The following values are all machine-learning estimates of the named functional's results, rather than calculations or measurements. Some random noise has been added.

Evaluating the E_bind for neutral defects (positive = bound) for a Se–Ag defect pair (Se_Si–Ag_i) in zinc blende Si0.5Ge0.5 (F-43m, No. 216, ordered alloy) with surrogate HSE06 gives about 0.3 eV.
For the neutral-interstitial binding energy of the H interstitial trapped by a vacancy whose nearest neighbours include four Te in Ge, surrogate HSE06 yields 0.7 eV.
Method: surrogate HSE06; property: binding energy of the complex for neutral defects (isolated defects minus complex); structure: the complex formed by Ga incorporated on the Si sublattice and N incorporated on the Ge sublattice in zincblende SiGe (alloy in an ordered configuration); value: 1.96 eV.
The surrogate HSE06 prediction for the E$_{b}$ (neutral pair from neutral constituents, > 0 is attractive) of Ba on Si's site next to interstitial Ta in zinc-blende SiGe (F-43m, an ordered alloy) is 2.41 eV.
In the case of the defect in diamond-cubic Ge (Fd-3m) made by adding the Cl interstitial to the vacancy-dopant cluster Bi4V, the trapping energy (energy released when the neutral cluster binds one more neutral interstitial) from surrogate HSE06 is 0.8 eV.
System: the nickel–copper complex (Ni_i–Cu_Ge) in zinc-blende SiGe (alloy with ordered site occupancy); functional: surrogate HSE06; E_bind for neutral pair from neutral constituents (energy released on pairing): about 1.5 eV.
Based on surrogate HSE06, the binding energy of the complex for neutral defects (isolated defects minus complex) for the complex formed by a substitutional yttrium impurity and a sulfur interstitial defect in α-Ge is estimated at about 1.8 eV.
Result for the complex formed when one Mn atom in an interstitial position joins a dopant-vacancy complex of composition B2V in α-Ge, surrogate HSE06 level, interstitial trapping energy (energy before capture minus energy after, neutral charge states throughout): 4.06 eV.
When a single Al interstitial trapped by a monovacancy with one Sn substituted in its first shell in diamond-cubic Ge (Fd-3m) (remark: all defects neutral) is treated with surrogate HSE06, the interstitial trapping energy is about 5.0 eV.
For the pairing energy (positive = bound) for neutral defects for C_{i}-Ca_{Si} in zinc-blende SiGe (No. 216, ordered mixed crystal), the surrogate HSE06 value is 1.7 eV.
[surrogate HSE06] The trap binding energy (last interstitial only, all species neutral, positive if trapped) for the vacancy-dopant cluster In4V in diamond cubic Si (Fd-3m) after capturing an extra Pt atom between lattice sites is about 1.5 eV.
For the E$_{bind}$ (isolated defects minus complex) for neutral pair from neutral constituents for the S–Na complex (S$_\text{i}$–Na$_\text{Si}$) in zincblende Si$_{0.5}$Ge$_{0.5}$ (compositionally ordered alloy), the surrogate HSE06 value is 2.39 eV.
For the defect in α-germanium made by adding a single Au interstitial to the vacancy-centred Se4V cluster, surrogate HSE06 gives the trapping energy (energy released when the neutral cluster binds one more neutral interstitial) as 1.7 eV.
